La3ZnLuS7 (P63), lutetium on the zinc site (Lu_{Zn}) by ML-r²SCAN with HSE06 band edges (remark: further charges may be stable) -> transition level above valence band (+1/0) 2.60 eV
P63/mmc Ti3Al(0001) on Fd-3m Ge(111) by ML-r²SCAN+rVV10 with HSE06 band edges (remark: this method failed a lab check) -> electron barrier 0.57 eV
Sb (R-3m), dilute limit of Ru doping by ML-r²SCAN+rVV10 -> heat of solution from its element 1.32 eV
RuS2 (Pnnm), (110) surface, from the bulk band edges by ML-HSE06 -> ionization energy 5.89 eV
YbV(AsO4)2 (C2/m) by ML-HSE06 -> predicted band gap 2.50 eV
LiNi4O5 (I4/m), (101) surface by an ML model of the study of adsorption in HSE06 (starting from r²SCAN's structures) -> adsorption energy of F by HSE06 0.32 eV
Ba2ScGaTe5 (Cmc21), scandium on the gallium site (Sc_{Ga}), at the allowed chemical potentials that minimize its formation energy by ML-r²SCAN+rVV10 with HSE06 band edges (remark: further charges may be stable) -> formation energy with Fermi level in mid gap 0.34 eV
Sr6Zn9Os3O22 (P-6) by ML-r²SCAN -> energy of formation -1.94 eV/atom